Surrogate-model predictions for materials that may not exist

crystal & symmetry & system & theory & remark & result \\
\hline
LuNiSn & Pnma & - & ML-r²SCAN & - & Debye temperature 269 K \\
SmRhSi & P-62m & - & ML-r²SCAN & - & longitudinal sound speed 4.9 km/s \\
La$_2$Ir$_3$Nb$_5$ & Cmc2$_1$, #36 & - & ML-r²SCAN & - & estimated band gap with spin-orbit coupling 0.0 eV \\
SrCaZnSbP & Cmc21 & (110) surface, from the bulk band edges & ML-HSE06 & - & electron affinity 2.3 eV \\
Y3Hf4Zr4N4O & P3m1 & - & ML-r²SCAN & - & mean interband ε2 from 800 to 2500 nm 28 \\
Zn$_3$InNi$_4$SnRh$_2$ & Cccm, #66 & - & ML-r²SCAN & - & reflectance (450 nm) 44 % \\
Tl$_2$Ta$_6$VBr$_{18}$ & R$\bar{3}$, #148 & temp. 300 K & ML-r2SCAN+U & - & lattice thermal conductivity 0.4 W/(m K) \\
Nb$_2$Ni$_3$Se$_8$ & Pbam, #55 & tungsten-on-niobium substitution, in the growth limit that most favours this defect & ML-r2SCAN with HSE06 band edges & further charges may be stable & formation energy with Fermi level at valence band top (charge 0) 0.6 eV \\
Lu2Ti6TcO8 & C2/m & - & ML-r²SCAN & - & volume 12 Å³ per atom \\
Te$_2$Br$_2$ & Aea2, #41 & - & ML-r2SCAN with spin–orbit coupling & - & valence spin splitting 54.0 meV \\
HfV$_6$Sn$_4$ & R$\bar{3}$m, #166 & - & ML-r²SCAN & - & states at the Fermi level 0.41 per eV per atom \\
Cs4BaSn3S9 & R3 & - & ML-r2SCAN and r2SCAN+rVV10 & - & reflectance below the gap 0.11 \\
CaUB$_2$O$_7$ & Pbcm, #57 & - & ML-r²SCAN & - & vibrational free energy (200 K) 81 meV/atom \\
Ba$_3$Rh$_2$CrO$_9$ & R3m, #160 & - & ML-HSE06 & - & electronic polarisability 34 Å³ per formula unit \\
C$_{30}$H$_{32}$F$_2$O$_2$S$_2$Si$_2$ & P$\bar{1}$, #2 & - & ML-r2SCAN+rVV10 & - & distance to the next valence band 0.87 eV \\
SrIrGe & Pnma, #62 & - & ML-r²SCAN & - & log moment slope with log volume 0.9 \\